Machine-learning estimates for materials that may not exist (not first-principles results):

* Ni₂AuSi₂ in #139, neutral silicon vacancy (V_Si), in the silicon-rich limit: ML-r²SCAN formation enthalpy 0.8 eV